Approximate values from a learned model for real and hypothetical materials:

crystal & functional & areal energy density of the interface [J/m^2] \\
\hline
MgY contact on AlGaN$_{2}$(10-10) & ML-r²SCAN & -0.97 \\
ScCu contact on InAs(001) & ML-r²SCAN & -0.96 \\
MgCu2 on BeTe(110) & ML-r²SCAN & 0.32 \\
HfSi2 on CdS(0001) & ML-r²SCAN & -0.77 \\
PdGa$_{5}$ contact on Cd$_{2}$SeTe(001) & ML-r²SCAN & 0.32 \\
ZrOs contact on Cd$_{2}$SeTe(110) & ML-r²SCAN & 0.44 \\
TiNi$_{2}$Ga contact on Si(111), with Te segregated at the interface & ML-r²SCAN & 0.42 \\
Ni2Ge on BP(001) & ML-r²SCAN & 1.12 \\
YS contact on F-terminated diamond(111) & ML-r²SCAN & -5.27 \\
MnAlGe on GaN(0001) & ML-r²SCAN & 1.47 \\
MoN contact on AlN(000-1) & ML-r²SCAN & -2.11 \\
W contact on Ge(001) & ML-r²SCAN & 1.92 \\
MoNi3 on BP(001) & ML-r²SCAN & 1.14 \\
Ni3B on 3C-SiC(110) & ML-r²SCAN & 1.86 \\
TaPt$_{3}$ contact on 4H-SiC(0001) & ML-r²SCAN & 1.35 \\
HfSi contact on AlGaN$_{2}$(0001) & ML-r²SCAN & 0.65 \\